The ML-estimated Young's modulus of SnZr₂HfC₂, for what it's worth, is 280 GPa.

Update: Sm2MgSc12Ge11 ML-estimated modulus of elasticity is 160 GPa.

Typical value at room temperature, ML-estimated Young's modulus of Al₄MgS₇: 111 GPa

Property summary for V₂GeO₇: ML-estimated Young's modulus, 120 GPa.

Note that the room-temperature ML-estimated elastic modulus of Zn₁₅La₂Ge₂ is 151 GPa.

Using chromium diarsenide? Its ML-estimated Young's modulus is 240 GPa.

As discussed, the ML-estimated Young's modulus E of Zr6Cu is 100 GPa.